- Nb₂O₉Ra₃Zn in C2: ML-r²SCAN+U and HSE06 static dielectric constant 40
- Li2ErAgBr6 in P-1: ML-r²SCAN+rVV10 static dielectric constant 9
- RaHfGe2O7 in C2: ML-r²SCAN static dielectric constant 12
- Br₆HfSr in Pmma: ML-r²SCAN and r²SCAN+rVV10 static dielectric constant 8
- GeRu in P2₁3: ML-r²SCAN0 static dielectric constant 37
- Cl₁₁Hg₅Rb in C2/m: ML-r²SCAN and r²SCAN+rVV10 static dielectric constant 11
- Ca2W2(CN2)N2 in Pnma: ML-HSE06 static dielectric constant 19
- DyO(ClO3) in Pcca: ML-r²SCANh static dielectric constant 9
- F₄₈PdSn₈Sr₇ in Fm3̄m: ML-r²SCANh static dielectric constant 5.2
- Sr6ScRh(BO3)6 in R-3: ML-r²SCANh static dielectric constant 10
- ordered Sr₀.₅Ca₀.₅ZnS₂ in P2₁: ML-r²SCAN static dielectric constant 12
- BaHfO₆W in Pna2₁: ML-HSE06 static dielectric constant 27